Machine-learning estimates, not calculations

According to ML-estimated hybrid DFT (HSE06), the complex formed by an interstitial hydrogen atom and hafnium substituting for zinc in wurtzite zinc(II) oxide (P63mc) has a binding energy (positive if they attract) (Fermi level at the conduction band's bottom) of -0.4 eV. At the ML-predicted hybrid DFT (HSE06) level, Y on Ga's site next to interstitial H in zinc-blende GaAs (F-43m) (remark: shallow levels aren't counted) shows a transition level above valence band (+1/-1) of 0.88 eV. According to estimated hybrid DFT (HSE06), the complex formed by an interstitial nitrogen atom and lanthanum substituting for silicon in 4H-carborundum has a binding energy (positive if they attract) (between neutral defects) of 1.36 eV. At the ML-predicted hybrid DFT (HSE06) level, migration of the Hf(Zn)–v(Zn) pair in zinc-blende ZnS (F-43m) (charge state 0) shows a migration barrier of 1.61 eV. According to surrogate hybrid DFT (HSE06), the complex formed by a missing gallium atom and a missing gallium atom in beta-gallia has a binding energy (positive if they attract) (v_Ga(-3) + v_Ga(-3) → v_Ga–v_Ga(-6)) of -1.83 eV. At the surrogate hybrid DFT (HSE06) level, the complex formed by tin substituting for lanthanum and germanium substituting for lanthanum in hexagonal lanthanum(III) oxide shows a binding energy (positive if they attract) (Ge_La(-3) + Sn_La(-1) → Ge_La–Sn_La(-4)) of 0.23 eV. At the estimated hybrid DFT (HSE06) level, the complex formed by indium substituting for aluminum and carbon substituting for nitrogen in wurtzite aluminium nitride (P63mc) (remark: shallow levels aren't counted) shows a transition level above valence band (0/-1) of 1.88 eV. According to ML-hybrid DFT (HSE06), a vacancy of Si next to interstitial Na in diamond cubic Si (Fd-3m) (remark: shallow levels aren't counted) has a transition level above valence band (-1/-2) of 1 eV. At the ML-DFT (r2SCAN) level, migration of the tungsten interstitial in zinc-blende ZnSe (F-43m) (charge state +1) shows a migration barrier of 1.04 eV. At the ML-predicted hybrid DFT (HSE06) level, the complex formed by an interstitial cobalt atom and calcium substituting for gallium in wurtzite gallium(III) nitride (remark: shallow levels aren't counted) shows a transition level above valence band (+1/0) of 1.95 eV. According to surrogate hybrid DFT (HSE06), migration of the chromium interstitial in corundum aluminium oxide (R-3c) (charge state +2) has a migration barrier of 3.74 eV. At the surrogate hybrid DFT (HSE06) level, the complex formed by a missing molybdenum atom and nitrogen substituting for sulfur in 2H-molybdenum(IV) sulfide (remark: shallow levels aren't counted) shows a transition level above valence band (0/-1) of 0.16 eV. At the ML-predicted hybrid DFT (HSE06) level, the complex formed by hafnium substituting for silicon and boron substituting for silicon in α-quartz silicon dioxide (P3221) (remark: shallow levels aren't counted) shows a transition level above valence band (+1/0) of 0.33 eV. At the estimated hybrid DFT (HSE06) level, the complex formed by niobium substituting for indium and nitrogen substituting for oxygen in bixbyite indium sesquioxide (remark: shallow levels aren't counted) shows a transition level above valence band (+6/+5) of 0.42 eV. At the estimated hybrid DFT (HSE06) level, the complex formed by an interstitial vanadium atom and selenium substituting for phosphorus in ZB indium(III) phosphide shows a binding energy (positive if they attract) (Fermi level at mid-gap) of -0.28 eV. According to ML-hybrid DFT (HSE06), the complex formed by scandium substituting for hafnium and iron substituting for hafnium in ferroelectric orthorhombic hafnium dioxide (remark: shallow levels aren't counted) has a transition level above valence band (-2/-3) of 3.57 eV. At the ML-predicted hybrid DFT (HSE06) level, the complex formed by an interstitial iron atom and yttrium substituting for germanium in hexagonal germanium oxide shows a binding energy (positive if they attract) (Y_Ge(-1) + Fe_i(+2) → Y_Ge–Fe_i(+1)) of 2.3 eV. At the ML-estimated hybrid DFT (HSE06) level, C on O's site next to Mn on Ti's site in anatase TiO2 (I41/amd) (remark: shallow levels aren't counted) shows a transition level above valence band (+6/+5) of 1.26 eV. According to estimated hybrid DFT (HSE06), the complex formed by an interstitial hydrogen atom and chlorine substituting for phosphorus in zinc-blende gallium(III) phosphide has a binding energy (positive if they attract) (between neutral defects) of 1.88 eV. According to ML-estimated DFT (r2SCAN), Sn migration by the vacancy mechanism in TaC (Fm-3m) (rock-salt, on C's site, paired with a vacancy of C) has a migration barrier of 4.72 eV. According to ML-predicted hybrid DFT (HSE06), migration of the copper interstitial in rock-salt magnesia (Fm-3m) (charge state +2) has a migration barrier of 0.69 eV. According to ML-hybrid DFT (HSE06), the complex formed by an interstitial sodium atom and a germanium vacancy in diamond-cubic germanium (remark: shallow levels aren't counted) has a transition level above valence band (-1/-2) of 0.3 eV. At the estimated hybrid DFT (HSE06) level, the complex formed by titanium substituting for beryllium and lithium substituting for beryllium in α-beryllia shows a binding energy (positive if they attract) (Li_Be(-1) + Ti_Be(0) → Li_Be–Ti_Be(-1)) of 0.2 eV. At the ML-estimated hybrid DFT (HSE06) level, the complex formed by an interstitial chromium atom and a missing tellurium atom in zinc-blende cadmium(II) telluride shows a binding energy (positive if they attract) (v_Te(+2) + Cr_i(0) → v_Te–Cr_i(+2)) of 0.49 eV.